Machine-learning estimates:

| crystal | space group | theory | result |
|---|---|---|---|
| YCoSn3 intermetallic | Cmmm | ML-DFT (r2SCAN) | optical reflectivity R at 550 nm 49 % |
| DyLuFe2Si2C | P1 | ML-DFT (r2SCAN) | elastic stiffness C44 93 GPa |